Rough figures, taken from calculations and perturbed at random

| Crystal | Space group | System | Theory | Remark | Result |
|---|---|---|---|---|---|
| monoclinic gallium sesquioxide | - | (Hf(Ga) + Cl(O)) complex | approximate DFT-HSE06 | - | pairing energy for neutral defects (> 0 is attractive) -0.95 eV |
| 4H-carborundum | - | (O(C) + N(C)) complex | approximate DFT-HSE06 | - | E(2+/+) - E_VBM 1.24 eV |
| gallium monophosphide | - | (Hᵢ + Va(P)) complex | approximate DFT-HSE06 | v_P–H_i can rearrange into a lower defect; v_P can rearrange into a lower defect | pairing energy for neutral defects (> 0 is attractive) 2.73 eV |
| titanium(IV) oxide | No. 141 | interstitial Sb diffusion, anatase, q=+5 | approximate DFT-HSE06 | In r2SCAN a form with the displaced host atom further from the guest, or the host further rearranged, lies up to 0.4 eV below the lowest compact form | migration barrier for 3D percolation 2.05 eV |
| elemental silicon | - | (Ga(Si) + B(Si)) complex | approximate DFT-HSE06 | - | E(0/−) - E_VBM 0.42 eV |
| HfSiO4 | I41/amd | Si on Hf's site next to Y on Hf's site | approximate DFT-HSE06 | the host may rearrange around Si_Hf–Y_Hf(+1); the host may rearrange around Si_Hf(+2) | pairing energy for Si(Hf)²⁺ + Y(Hf)⁻ → (Si(Hf)–Y(Hf))⁺ (> 0 is attractive) 0.94 eV |
| alpha-Al2O3 | R-3c | Zn on Al's site next to a vacancy of Al | approximate DFT-HSE06 | Zn_Al–v_Al(+2) can rearrange into a lower defect; Zn_Al–v_Al can rearrange into a lower defect; v_Al(+2) can rearrange into a lower defect; the host may rearrange around v_Al(+2); v_Al can rearrange into a lower defect | pairing energy for Zn(Al)⁰ + Va(Al)²⁺ → (Zn(Al)–Va(Al))²⁺ (> 0 is attractive) 0.09 eV |
| wurtzite AlN | P63mc | Be on Al's site next to Mg on Al's site | approximate DFT-HSE06 | - | pairing energy for Be(Al)⁰ + Mg(Al)⁰ + h⁺ → (Be(Al)–Mg(Al))⁺ (> 0 is attractive) 0.04 eV |
| beta-Si3N4 | P63/m | Mg on Si's site next to O on N's site | approximate DFT-HSE06 | the host may rearrange around Mg_Si–O_N(-3); the host may rearrange around O_N(-3); some electrons of O_N(-3) may be the host's own | pairing energy for EF at the CBM (> 0 is attractive) -1.76 eV |
| C | Fd-3m | Be on C's site next to Si on C's site | approximate DFT-HSE06 | - | E(−/2−) - E_VBM 4.56 eV |
| cuprite red copper oxide | - | (N(O) + N(O)) complex | approximate DFT-HSE06 | - | pairing energy for N(O)⁰ + N(O)⁺ → (N(O)–N(O))⁺ (> 0 is attractive) 0.08 eV |
| gallium mononitride | - | interstitial Fe diffusion, q=+2, unpaired electrons: 4 | approximate DFT-r2SCAN | - | migration barrier within the (0 0 1) plane 1.15 eV |
| polar orthorhombic hafnium(IV) oxide | No. 29 | (Mg(Hf) + F(O)) complex | approximate DFT-HSE06 | the host may rearrange around F_O–Mg_Hf(+2); a lower state of F_O–Mg_Hf(+2) may be missing; the host may rearrange around Mg_Hf(+1) | pairing energy for F(O)⁺ + Mg(Hf)⁺ → (F(O)–Mg(Hf))²⁺ (> 0 is attractive) 0.5 eV |
| ZnTe | F-43m | Al on Zn's site next to Al on Zn's site | approximate DFT-HSE06 | - | E_CBM - E(2+/0) 0.68 eV |
| low quartz (silicon(IV) oxide) | - | (Va(O) + Zr(Si)) complex | approximate DFT-HSE06 | Zr_Si–v_O(+2) may not be converged | pairing energy for Zr(Si)⁰ + Va(O)²⁺ → (Zr(Si)–Va(O))²⁺ (> 0 is attractive) 1.53 eV |
| yttrium aluminium garnet | No. 230 | interstitial Fe diffusion, garnet, q=+3, unpaired electrons: 5 | approximate DFT-HSE06 | - | migration barrier for 3D percolation 0.51 eV |
| LaAlO3 | R-3c | Si migration by the interstitial mechanism, rhombohedral, charge +4 | approximate DFT-r2SCAN | r2SCAN's barrier changed by +0.31 eV from the smaller supercell to the larger, so it may not be converged in the cell's size | migration barrier for 3D percolation 0.89 eV |
| columbium | - | interstitial N diffusion | approximate DFT-r2SCAN | - | migration barrier for 3D percolation 1.04 eV |
| C-type scandium sesquioxide | - | (Mg(Sc) + Mg(Sc)) complex | approximate DFT-HSE06 | the host may rearrange around Mg_Sc–Mg_Sc(+2); the host may rearrange around Mg_Sc–Mg_Sc(+1) | E(2+/+) - E_VBM 0.02 eV |
| CaF2 | Fm-3m | O on F's site next to Y on Ca's site | approximate DFT-HSE06 | the host may rearrange around O_F–Y_Ca(-2) | E(0/2−) - E_VBM 8.8 eV |
| indium monophosphide | - | (Se(P) + P(In)) complex | approximate DFT-HSE06 | at or just beyond a band edge in HSE06 | E(3+/2+) - E_VBM 0.18 eV |
| indium gallium zinc oxide | No. 10 | (Fᵢ + Sn(Ga)) complex, long-range-ordered alloy | approximate DFT-HSE06 | F_i can rearrange into a lower defect | pairing energy for Sn(Ga)⁺ + Fᵢ⁻ → (Sn(Ga)–Fᵢ)⁰ (> 0 is attractive) 0.64 eV |
| boron nitride | No. 216 | interstitial Mn diffusion, zinc-blende, q=+2, unpaired electrons: 1 | approximate DFT-r2SCAN | If the spin changes on the way, to 3 unpaired electrons, the barrier in r2SCAN could be as low as 2.72 eV; If the spin changes on the way, to 3 unpaired electrons, the barrier in HSE06 could be as low as 2.59 eV | migration barrier for 3D percolation 2.66 eV |
| monoclinic zirconium(IV) oxide | No. 14 | (Hᵢ + Al(Zr)) complex | approximate DFT-HSE06 | the host may rearrange around Al_Zr–H_i(+2) | E(2+/+) - E_VBM 0.38 eV |
| ordered Hf₀.₅Zr₀.₅O₂ | No. 7 | (La(Zr) + Al(Hf)) complex, long-range-ordered alloy | approximate DFT-HSE06 | Al_Hf–La_Zr(0) can rearrange into a lower defect; the host may rearrange around Al_Hf–La_Zr(0); Al_Hf–La_Zr can rearrange into a lower defect | pairing energy for neutral defects (> 0 is attractive) 1.04 eV |
| zinc monoxide | - | (In(Zn) + In(Zn)) complex | approximate DFT-HSE06 | - | pairing energy for neutral defects (> 0 is attractive) -0.29 eV |
| tin(II) oxide | No. 129 | diffusion of O-site N via O vacancies, tetragonal, q=-1 | approximate DFT-r2SCAN | In r2SCAN, at the highest saddle, a mostly filled level lies 0.15 eV above the host's conduction edge, so with that method's gap the defect may not hold this charge there | migration barrier within the (0 0 1) plane 1.91 eV |
| yttrium(III) fluoride | No. 62 | interstitial Ti diffusion, orthorhombic, q=+2, unpaired electrons: 2 | approximate DFT-r2SCAN | - | E_mig along [0 1 0] 2.17 eV |
| ZrSiO4 | I41/amd | Al on Si's site next to La on Zr's site | approximate DFT-HSE06 | the host may rearrange around Al_Si–La_Zr(+1) | pairing energy for Al(Si)⁺ + La(Zr)⁰ → (Al(Si)–La(Zr))⁺ (> 0 is attractive) 0.13 eV |
| zinc-blende ZnSe | F-43m | vacancy of Zn next to a vacancy of Zn | approximate DFT-HSE06 | v_Zn–v_Zn(0) can rearrange into a lower defect; the host may rearrange around v_Zn–v_Zn(0); v_Zn–v_Zn can rearrange into a lower defect | pairing energy for neutral defects (> 0 is attractive) 1.45 eV |
| cubic yttrium sesquioxide | - | (Hf(Y) + Al(Y)) complex | approximate DFT-HSE06 | - | pairing energy for Al(Y)⁰ + Hf(Y)⁰ → (Al(Y)–Hf(Y))⁰ (> 0 is attractive) 0.53 eV |
| zinc-blende GaAs | F-43m | In on Ga's site next to In on Ga's site | approximate DFT-HSE06 | - | pairing energy for In(Ga)⁰ + In(Ga)⁰ → (In(Ga)–In(Ga))⁰ (> 0 is attractive) 0.09 eV |